Estimates for ideal, clean interfaces

estimated r2SCAN+rVV10 predicts that cubic ScNi2 (111) on rhombohedral RbYS2 (0001) (remark: this method failed a lab check: work of separation) has an ideal work of separation of 0.34 J/m².
estimated r2SCAN+rVV10 predicts that W(110) on NiSi2(110) (fluorite structure) (remark: this method has passed no lab check, and failed one on pairs that react) has an ideal work of separation of 4.43 J/m².
estimated r2SCAN+rVV10 gives tetragonal Nb5Te4 (100) on hexagonal MoN (11-20) an ideal work of separation of 1.67 J/m².
estimated r2SCAN+rVV10 predicts that P3121 BiPO4(10-10) on R-3c AlF3(10-14) has an ideal work of separation of 1.1 J/m².
estimated r2SCAN+rVV10 gives orthorhombic ZrGe (110) on cubic MgS (100) (remark: this method failed a lab check: work of separation) an ideal work of separation of 0.68 J/m².
estimated r2SCAN+rVV10 gives tetragonal TaNi2 (001) on tetragonal YB4 (001) an ideal work of separation of 3.97 J/m².
estimated r2SCAN+rVV10 gives monoclinic SrSiO3 (10-1) on monoclinic SrGeO3 (10-1) an ideal work of separation of 1.2 J/m².
estimated r2SCAN+rVV10 gives orthorhombic ZnAs (001) on orthorhombic Ag2BaSnSe4 (010) an ideal work of separation of 0.43 J/m².
estimated r2SCAN+rVV10 gives hexagonal Ti3SiC2 (0001) on trigonal Ge2As2Te5 (0001) (remark: this method failed a lab check: work of separation) an ideal work of separation of 2.59 J/m².
estimated r2SCAN+rVV10 predicts that Pm-3m LuMg(100) on P-3m1 Ta2C(01-11) has an ideal work of separation of 2.86 J/m².
estimated r2SCAN+rVV10 predicts that orthorhombic Zr2Se (010) on tetragonal Pa (101) has an ideal work of separation of 3 J/m².
estimated r2SCAN+rVV10 predicts that cubic Au (111) on tetragonal MoO2 (001) has an ideal work of separation of 1.45 J/m².
estimated r2SCAN+rVV10 predicts that cubic BaNbO3 (100) on cubic ZnRh2O4 (100) (remark: this method failed a lab check: work of separation) has an ideal work of separation of 3.79 J/m².
estimated r2SCAN+rVV10 gives Pt(111) on TiSi2(010) (C54 structure) (remark: this method has passed no lab check, and failed one on pairs that react) an ideal work of separation of 4.19 J/m².
estimated r2SCAN+rVV10 predicts that hexagonal Hf2S (0001) on tetragonal CsAgO (110) (remark: this method failed a lab check: work of separation) has an ideal work of separation of 2.26 J/m².
estimated r2SCAN+rVV10 gives Pnma Nb2C(100) on P63/mmc Ru(0001) an ideal work of separation of 3.93 J/m².
estimated r2SCAN+rVV10 predicts that MoO3 (100) (molybdite type) covered by Re (0001) (remark: this method failed a lab check: a work of adhesion's change between two substrates) has an ideal work of separation of 1.33 J/m².
estimated r2SCAN+rVV10 gives P4/mmm CoPt(100) on I4/mcm Co2B(211) an ideal work of separation of 4.27 J/m².
estimated r2SCAN+rVV10 gives cubic Cu (110) on orthorhombic Zn2PN3 (100) (remark: this method failed a lab check: work of separation) an ideal work of separation of 1.69 J/m².
estimated r2SCAN+rVV10 gives tetragonal Ta2Se (001) on hexagonal SrAgP (10-10) (remark: this method failed a lab check: work of separation) an ideal work of separation of 0.46 J/m².
estimated r2SCAN+rVV10 predicts that cubic VN (100) on cubic TmAu (110) has an ideal work of separation of 2.15 J/m².
estimated r2SCAN+rVV10 gives monoclinic Sr2Ru3O10 (10-1) on cubic PtP2 (100) (remark: this method failed a lab check: work of separation) an ideal work of separation of 2.68 J/m².
estimated r2SCAN+rVV10 predicts that P63/mmc MoSe2(0001) on F-43m BeS(111)B has an ideal work of separation of 0.46 J/m².
estimated r2SCAN+rVV10 gives hexagonal BaAg5 (0001) on cubic K2Te (111) (remark: this method failed a lab check: work of separation) an ideal work of separation of 0.56 J/m².